Machine-learning estimates, not calculations

Crystal & Method & Remark & W_sep [J/m²] \\
\hline
tetragonal CuAlS2(101)/hexagonal Ba4Ta2O9(0001) interface & ML-estimated r2SCAN+rVV10 & - & 0.65 \\
cubic BN(100)/rhombohedral Ga2O3(0001) interface & ML-estimated r2SCAN+rVV10 & - & 2.9 \\
cubic LaRu2(111)/hexagonal Pm(0001) interface & ML-estimated r2SCAN+rVV10 & - & 2.41 \\
bcc Nb(111)/orthorhombic Si2N2O(110) interface & ML-estimated r2SCAN+rVV10 & this method failed a lab check: work of separation & 2.8 \\
L10 NbIr(101)/CdSb-type ZnAs(010) interface & ML-estimated r2SCAN+rVV10 & this method failed a lab check: work of separation & 2.68 \\
tetragonal KInTe2(100)/rhombohedral Ge4As2Te7(0001) interface & ML-estimated r2SCAN+rVV10 & - & 0.24 \\
orthorhombic V2C(010)/TiSi2(001) (Cmcm) interface & ML-estimated r2SCAN+rVV10 & - & 3.69 \\
tetragonal Ti5Te4(110)/hexagonal PdTe(0001) interface & ML-estimated r2SCAN+rVV10 & - & 1.45 \\
α-BaCu2S2(001)/cubic Mg2Ge(111) interface & ML-estimated r2SCAN+rVV10 & - & 1.43 \\
Na(110) bonded to In2O3(110) (bixbyite type) & ML-estimated r2SCAN+rVV10 & this method failed a lab check: a work of adhesion's change between two substrates & 1.67 \\
F-43m YPtSb(100) on P4/nmm LaOBr(001) & ML-estimated r2SCAN+rVV10 & - & 0.43 \\
A15 Cr3Si(111)/hexagonal Ta4AlC3(0001) interface & ML-estimated r2SCAN+rVV10 & - & 5.52 \\
trigonal MgAl2C2(0001)/hexagonal InGaO3(0001) interface & ML-estimated r2SCAN+rVV10 & - & 1.53 \\
cubic TaN(100)/B27-TiB(101) interface & ML-estimated r2SCAN+rVV10 & - & 4.04 \\
tetragonal NbP(103)/trigonal Ag2F(01-11) interface & ML-estimated r2SCAN+rVV10 & - & 1.51 \\
I41/a HfGeO4(001) on Pn-3m SiC2N4(100) & ML-estimated r2SCAN+rVV10 & - & 1.21 \\
Pm-3m ThRh3(110) on Pbcn FeAl3Si2(001) & ML-estimated r2SCAN+rVV10 & - & 4.96 \\
I4/mmm MoSi2(110) on P21/m PbTi3O7(001) & ML-estimated r2SCAN+rVV10 & this method failed a lab check: work of separation & 1.31 \\
hexagonal NbN(10-10)/tetragonal Nb5Te4(110) interface & ML-estimated r2SCAN+rVV10 & - & 0.88 \\
Fm-3m Al(111) on P21/m TaSe3(001) & ML-estimated r2SCAN+rVV10 & - & 0.84 \\
orthorhombic NiSi(001)/tetragonal TiAl(101) interface & ML-estimated r2SCAN+rVV10 & - & 3.51 \\
orthorhombic Zr2Se(010)/monoclinic TaSe3(10-1) interface & ML-estimated r2SCAN+rVV10 & - & 2.81 \\
cubic CaO(100)/tetragonal KAlF4(001) interface & ML-estimated r2SCAN+rVV10 & - & 0.47 \\
hexagonal Co(10-10)/cubic Co2MnSi(111) interface & ML-estimated r2SCAN+rVV10 & - & 4.49 \\
Pm-3m TiTc(100) on Cmcm LaRh(010) & ML-estimated r2SCAN+rVV10 & - & 2.64 \\
hexagonal Ti2InN(0001)/orthorhombic BaAg2(011) interface & ML-estimated r2SCAN+rVV10 & - & 2.1 \\
bcc Na(110)/hexagonal HfB2(11-20) interface & ML-estimated r2SCAN+rVV10 & - & 1.64 \\
fcc Rh(110)/cubic Co2MnSi(211) interface & ML-estimated r2SCAN+rVV10 & - & 5.13 \\
Pm-3m LaPb3(110) on P-6m2 NbN(10-10) & ML-estimated r2SCAN+rVV10 & - & 1.54 \\
Cu3Au(111) bonded to zircon-type YVO4(110) & ML-estimated r2SCAN+rVV10 & this method failed a lab check: a work of adhesion's change between two substrates & 0.68 \\
tetragonal Sn(101)/L12 CuAu3(110) interface & ML-estimated r2SCAN+rVV10 & - & 2.07 \\
γ-AgI(100)/tetragonal Cu2CdSnS4(001) interface & ML-estimated r2SCAN+rVV10 & - & 0.4 \\